Estimates for ideal, clean interfaces

Pm-3m CsPbF3(110) on P21/c Ba3P14(010)
functional: ML-r²SCAN+rVV10
W_sep: 0.64 J/m²

cubic YPt₂(100)/cubic Ir(100) junction
functional: ML-r²SCAN+rVV10
W_sep: 4.51 J/m²